Compound, Symmetry, System, Theory, Defect formation enthalpy ΔH_f [eV]
Ba6AgN, "R-3, rhombohedral", "neutral nitrogen vacancy (V_N), N-rich chemical potentials", ML-r²SCAN, 2.04
Cs3Rb2LiAl3F15, "C2, monoclinic", "neutral fluorine vacancy (V_F), F-rich chemical potentials", ML-r²SCAN, 6.49
SrPt4P6, "R-3, rhombohedral", "neutral platinum vacancy (V_Pt), Pt-rich chemical potentials", ML-r²SCAN, 3.44
Ta4W2C, Fd-3m, "neutral Ta vacancy, Ta-rich", ML-r²SCAN, 3.94
MnBiO2, "P63/mmc, hexagonal", "neutral manganese vacancy (V_Mn), Mn-rich chemical potentials", ML-r²SCAN, 2.28
Re7MnB16, "P-6m2, hexagonal", "neutral rhenium vacancy (V_Re), Re-rich chemical potentials", ML-r²SCAN, 3.70
Sr2Ir5B4, "Fmmm, orthorhombic", "neutral strontium vacancy (V_Sr), Sr-rich chemical potentials", ML-r²SCAN, 2.99
Ba3Pd4Zn4, "Immm, orthorhombic", "neutral zinc vacancy (V_Zn), Zn-rich chemical potentials", ML-r²SCAN, 0.88
Sr2PH, "Fd-3m, cubic", "neutral strontium vacancy (V_Sr), Sr-rich chemical potentials", ML-r²SCAN, 3.94
Ca2BiAs2, "P4/mbm, tetragonal", "neutral arsenic vacancy (V_As), As-rich chemical potentials", ML-r²SCAN+rVV10, 0.96
EuW2O5, "Cmcm, orthorhombic", "neutral oxygen vacancy (V_O), O-rich chemical potentials", ML-r²SCAN, 5.27
Np2O5, P21, "neutral Np vacancy, Np-rich", ML-r²SCAN, 11.94
Ni4V2O9, Pbcn, "neutral O vacancy, O-rich", ML-r²SCAN+rVV10, 3.79
Sr2ZrTiO6, "Fm-3m, cubic", "neutral strontium vacancy (V_Sr), Sr-rich chemical potentials", ML-r²SCAN, 9.26
HoPtZnSn2, "P4/nmm, tetragonal", "neutral holmium vacancy (V_Ho), Ho-rich chemical potentials", ML-r²SCAN, 3.07
BiAs3Se6, R-3m, "neutral Bi vacancy, Bi-rich", ML-r²SCAN+rVV10, 2.09